Surrogate-model predictions

estimated HSE06 hybrid DFT gives Ba on Be's site next to Sr on Be's site in wurtzite BeO (P63mc) an E_b (energy cost of separating the pair) for Fermi energy at the conduction band edge of 0.14 eV.
estimated HSE06 hybrid DFT predicts that the F–Cl complex (F_i–Cl_i) in GaN has an E_b (energy cost of separating the pair) for (Cl_i-F_i)^{0} from Cl_i^{+1} + F_i^{-1} of 1.3 eV.
surrogate r2SCAN meta-GGA gives migration of the Bi_Si–V_Si pair in SiC (F-43m, #216) (3C, charge state +2) a migration barrier of 6.77 eV.
ML-estimated HSE06 hybrid DFT gives the Al–Sr complex (Al_i–Sr_Al) in AlN an E_b (energy cost of separating the pair) for neutral pair from neutral constituents of 5.12 eV.
ML-estimated HSE06 hybrid DFT gives the Ni–Lu complex (NiHf–LuHf) in ferroelectric orthorhombic HfO2 an E_b (energy cost of separating the pair) for (Lu_Hf-Ni_Hf)^{-4} from Lu_Hf^{-1} + Ni_Hf^{-3} of -0.28 eV.
estimated HSE06 hybrid DFT gives the Zn–Sb complex (ZnSi–SbSi) in Si an E_b (energy cost of separating the pair) for neutral pair from neutral constituents of 1.69 eV.
ML-predicted HSE06 hybrid DFT predicts that the Se–Ga complex (SeTe–GaZn) in ZnTe has an E_b (energy cost of separating the pair) for (Ga_Zn-Se_Te)^{-1} from Ga_Zn^{-1} + Se_Te^{0} of 0.32 eV.
surrogate HSE06 hybrid DFT predicts that vanadium at an interstitial site paired with a substitutional P impurity in cubic diamond (C) has an E_b (energy cost of separating the pair) for neutral pair from neutral constituents of 2.96 eV.
ML-predicted HSE06 hybrid DFT gives the Cr–Sc complex (Cr_i–Sc_Zr) in m-ZrO2 an E_b (energy cost of separating the pair) for Fermi level at the host's own trapped hole's level of 0.5 eV.
ML-estimated HSE06 hybrid DFT gives Ga on Hf's site next to Re on Hf's site in HfZrO4 (Pc) (an ordered alloy) an E_b (energy cost of separating the pair) for (Ga_Hf-Re_Hf)^{0} from Ga_Hf^{-1} + Re_Hf^{+1} of 0.27 eV.
surrogate HSE06 hybrid DFT predicts that vanadium at an interstitial site paired with a Sr dopant on an In site in InGaZnO4 (P2/m, #10) (alloy in an ordered configuration) has an E_b (energy cost of separating the pair) for (Sr_In-vanadium_i)^{+2} from Sr_In^{-1} + vanadium_i^{+3} of 1.46 eV.
estimated HSE06 hybrid DFT gives the vacancy–Ge complex (VN–GeB) in BN (F-43m, #216) (remark: shallow levels aren't counted) a (+1/0) defect level above the top of the valence band of 2.98 eV.
estimated HSE06 hybrid DFT predicts that the Te–Si complex (TeO–SiO) in rutile GeO2 has an E_b (energy cost of separating the pair) for (Si_O-Te_O)^{0} from Si_O^{0} + Te_O^{0} of 1.22 eV.
ML-predicted HSE06 hybrid DFT predicts that the O–S complex (O_i–S_O) in alpha-Al2O3 has an E_b (energy cost of separating the pair) for (S_O-O_i)^{0} from S_O^{0} + O_i^{0} of 0.92 eV.
ML-r2SCAN meta-GGA predicts that interstitial vanadium diffusion in Ge (charge state +3) has a migration barrier of 0.96 eV.
estimated HSE06 hybrid DFT gives Hf on Mo's site next to interstitial Cr in 2H-MoS2 (P63/mmc) an E_b (energy cost of separating the pair) for neutral pair from neutral constituents of 3.35 eV.
surrogate HSE06 hybrid DFT predicts that the S–Se complex (S_i–Se_S) in tungstenite (WS2) (P6_3/mmc, #194) has an E_b (energy cost of separating the pair) for (Se_S-S_i)^{-1} from Se_S^{0} + S_i^{-1} of -0.06 eV.
ML-estimated r2SCAN meta-GGA gives interstitial Ti (Ti_i) diffusion in InGaAs2 (P-4m2, #115) (ordered zinc-blende, charge state 0) a migration barrier of 0.84 eV.
estimated r2SCAN meta-GGA predicts that migration of the P_Se–V_Se pair in ZnSe (charge state -1) has a migration barrier of 2.28 eV.
ML-estimated HSE06 hybrid DFT gives the Sc–Fe complex (ScGa–FeGa) in monoclinic Ga2O3 an E_b (energy cost of separating the pair) for (Fe_Ga-Sc_Ga)^{0} from Fe_Ga^{0} + Sc_Ga^{0} of 0.03 eV.
ML-estimated r2SCAN meta-GGA predicts that interstitial Cr (Cr_i) diffusion in Si2N2O (Cmc2_1, #36) (orthorhombic, charge state +3) has a migration barrier of 0.75 eV.
ML-predicted HSE06 hybrid DFT gives the vacancy–Fe complex (VSe–FeW) in 2H-WSe2 (P6_3/mmc, #194) an E_b (energy cost of separating the pair) for (Fe_W-V_Se)^{0} from Fe_W^{0} + V_Se^{0} of 0.31 eV.